Estimates, from a fitted model

Key facts about SrAl2Se2S2
• ML-estimated direct bandgap: 4.5 eV